Source of all values: a machine-learned model estimating the named method's output, not calculations or measurements. Some random noise has been added.

Question: For an interstitial vanadium atom at the interface of Si(111) with an overlayer of YRh (remark: an idealized interface), what is the segregation energy (final minus initial energy as the dopant leaves the semiconductor interior for the best interface site) in estimated r2SCAN? Answer: about -2.45 eV.
For a system consisting of the Nb interstitial at the boundary between Si(001) and a film of Er5Si3 (Mn5Si3 type) (remark: an idealized interface), the estimated r2SCAN solute segregation energy (energy with the dopant at its preferred interface site less that with it in the semiconductor) is -2.43 eV.
Using estimated r2SCAN, we find that the interfacial dopant segregation energy for interstitial F at the SiGe(001) face beneath a layer of HfGe (remark: an idealized interface) is -1.7 eV.
If you need the segregation energy (final minus initial energy as the dopant leaves the semiconductor interior for the best interface site) for As occupying one Si site at the Si(110) face beneath a layer of Nb3Pt (remark: an idealized interface), estimated r2SCAN gives -0.5 eV.
With exchange and correlation described by estimated r2SCAN, the segregation energy (negative when the best interface site is more stable than a site inside the semiconductor) for the Er/Si(110) interface with interstitial F (remark: an idealized interface) is -2.5 eV.
Next is the In-on-Si substitution at the interface of Si(110) with an overlayer of VPt2 (remark: an idealized interface), where estimated r2SCAN puts the segregation energy at -1.59 eV.
Going by estimated r2SCAN, the bulk-to-interface segregation energy for amorphous Sc0.9Al0.1O1.5 on Si(001) with interstitial Pd at the interface (remark: an idealized interface; a learned potential made the glass) should be -0.2 eV.
Note on YGa2 on Si(111) with Se substituting for Si at the interface (remark: an idealized interface): bulk-to-interface segregation energy with estimated r2SCAN is about -1.95 eV.
Here the minimum segregation energy (interface minus semiconductor interior, at the most favourable site) for the Zr interstitial at the interface of Zr5Si3 on Si(111) (remark: an idealized interface) is given by estimated r2SCAN as -2.4 eV.
With the estimated r2SCAN functional, the interfacial dopant segregation energy for an interstitial Nb atom at the interface between TaGe2 and Si(001) (remark: an idealized interface) works out to -2.86 eV.
For B on a host lattice site at the boundary between Ge(001) and a film of amorphous Ti0.8Zr0.2O2 (remark: an idealized interface; a learned potential made the glass), estimated r2SCAN gives the interfacial dopant segregation energy as about -2.2 eV.
The predicted bulk-to-interface segregation energy for the Ca (fcc)/Si(111) heterointerface hosting an interstitial F atom (remark: an idealized interface), using estimated r2SCAN, is about -3.10 eV.
Within the estimated r2SCAN approximation, the dopant segregation energy (best interface site relative to the semiconductor interior, negative if the interface is preferred) for the Mo interstitial at the interface of Si(001) with an overlayer of Ir (remark: an idealized interface) takes the value -2.4 eV.
